Learned estimates of DFT results for materials that may not exist.

ML-r²SCAN gives monoclinic TiCr4As3S (space group C2/m) an estimated VBM–CBM gap of 0.0 eV.
ML-r²SCAN with hybrid band edges predicts that SnSrO3 in contact with single-layer WSe2 (remark: a learned potential made the glass; this method failed a lab check) has an electron barrier from WSe2 into SnSrO3 of 0.6 eV.
an ML model of a dielectric-dependent hybrid + spin-orbit coupling predicts that the CaSn0.25Zr0.75O3/Pb0.5Ba0.5SnO3 interface grown on SrSn0.5Ti0.5O3(001) (remark: this method failed a lab check) has a hole barrier from CaZr0.75Sn0.25O3 into Ba0.5Pb0.5SnO3 of -0.6 eV.
ML-r²SCAN with HSE06 band edges predicts that the interface between Hf2Au and GaN (0001) (remark: this method failed a lab check) has a Schottky barrier Φ_n of 0.9 eV.
ML-r²SCAN with hybrid band edges predicts that Al0.9In0.1O0.91N0.39 in contact with GaN (remark: a learned potential made the glass; this method failed a lab check) has an electron barrier from GaN into Al0.9In0.1O0.91N0.39 of 1.0 eV.
ML-HSE06 + spin-orbit coupling predicts that the Ga0.75In0.25P/GaP0.3125As0.6875 interface grown on GaAs(001) (remark: this method failed a lab check) has a hole barrier from In0.25Ga0.75P into GaAs0.6875P0.3125 of -0.3 eV.
ML-r²SCAN gives monoclinic NaCoMnGeO6 (space group C2/c) a bulk modulus K of 90 GPa.
ML-HSE gives Li on Cd's site in CdSnAsP (space group I212121) (remark: further charges may be stable) a transition level ε(0/-1) measured from the VBM of 0.0 eV.
ML-r²SCAN+U predicts that FrBa2Cr2F11 (space group I4/mmm) has an effective hole mass of 42 m_0.
an ML model of a dielectric-dependent hybrid + spin-orbit coupling gives AgNbO3/Sr0.5Pb0.5Zr0.5Ge0.5O3 on K0.5Ag0.5TaO3(001) (remark: this method failed a lab check) an electron barrier from AgNbO3 into Sr0.5Pb0.5Zr0.5Ge0.5O3 of 2.2 eV.
ML-r²SCAN+rVV10 predicts that amorphous B60Mg40 oxynitride with 41% N (remark: a learned potential made the glass) has a Young's modulus of 97 GPa.
ML-HSE predicts that H on O's site in TeO3 (space group R-3c) (remark: further charges may be stable) has a transition level ε(+1/0) measured from the VBM of 2.8 eV.
ML-r²SCAN predicts that orthorhombic LaRh5Si2 (space group Immm) has a bulk modulus K of 178 GPa.
ML-r²SCAN+rVV10 predicts that the (10-10) facet of hexagonal La3AgSnS7 (space group P6_3) (from the bulk band edges) has an E_vac − E_VBM of 5.7 eV.
ML-DD-RSH-CAM gives an iridium substitutional on silicon in orthorhombic dicalcium silicide (space group Pnma) (remark: further charges may be stable) a transition level ε(+1/0) measured from the VBM of 0.3 eV.
ML-PBEsol+U, on the structure from r²SCAN+U gives monoclinic CuNbMoO6 (space group P2_1) an electronic dielectric constant of 10.